# Neural-network predictions for possibly hypothetical materials (not simulated directly)

ML-r²SCAN+rVV10 with HSE06 band edges predicts that orthorhombic SrZrO3(010) on top of Ba3P4(100), fit 4 has a valence-band offset (SrZrO3 minus Ba3P4) of -3.3 eV.

ML-r²SCAN+rVV10 with HSE06 band edges predicts that BaCu4S3(010) on top of GaP(110) has a valence-band offset (BaCu4S3 minus GaP) of 0.7 eV.

ML-r²SCAN+rVV10 with HSE06 band edges gives P3121 Te(10-10) on P63/mmc LaSeF(0001) a valence-band offset (Te minus LaSeF) of 0.4 eV.

ML-r²SCAN+rVV10 with HSE06 band edges gives c-BN(100) on top of CrN(100) a valence-band offset (BN minus CrN) of -0.8 eV.

ML-r²SCAN+rVV10 with HSE06 band edges gives PbI2(0001) [4H polytype] on top of Cu3AsS4(110) a valence-band offset (PbI2 minus Cu3AsS4) of -1.2 eV.

ML-r²SCAN+rVV10 with HSE06 band edges gives P-3m1 CaMg2Bi2(10-11) on I4/mmm Na3PaF8(001) a valence-band offset (CaMg2Bi2 minus Na3PaF8) of 6.2 eV.

ML-r²SCAN+rVV10 with HSE06 band edges gives CaCN2(01-12) on top of HfO2(010) [Pbca] a valence-band offset (CaCN2 minus HfO2) of 1.5 eV.

ML-r²SCAN+rVV10 with HSE06 band edges gives NaLuS2(10-14) on top of BaMg2Bi2(10-11) a valence-band offset (NaLuS2 minus BaMg2Bi2) of -2.7 eV.

ML-r²SCAN+rVV10 with HSE06 band edges predicts that I41/amd HfSiO4(101) on R-3m MgB9N(01-15) has a valence-band offset (HfSiO4 minus MgB9N) of -3.3 eV.

ML-r²SCAN+rVV10 with HSE06 band edges predicts that SrN2O6(111) on top of ilmenite-type CaSnO3(01-12) has a valence-band offset (SrN2O6 minus CaSnO3) of -1.7 eV.

ML-r²SCAN+rVV10 with HSE06 band edges gives P-43m Cu3VS4(100) on P63mc ZnO(10-10) a valence-band offset (Cu3VS4 minus ZnO) of 0.8 eV.

ML-r²SCAN+rVV10 with HSE06 band edges gives PbF2(110) on top of AlP(110) a valence-band offset (PbF2 minus AlP) of -2.7 eV.